Output of a DFT surrogate for possibly hypothetical materials (not simulated directly)

[ML-r²SCAN] PbPd5Co2TeS in No. 107: maximum local moment m_max = 1.84 μ_B
[ML-r2SCAN+U] LiAgV2Te2O12 in Cc: ρ_calc = 4.96 g/cm^3
[ML-r²SCAN] Al4CdAs4S in No. 44: average volume per atom = 23.4 Å3/atom
[ML-r²SCAN] Hf2V2N3 in C2/m: imaginary part of the interband dielectric function at 0.75 eV = 35.7